Properties predicted by machine learning for materials that may not exist:

Formula	Symmetry	Theory	Predicted band gap [eV]
Mg2Zn18PtRh2Au4	R-3m	ML-HSE06	0.00
Th2Tl3As2Br15	P6_3/mcm	ML-HSE06	3.39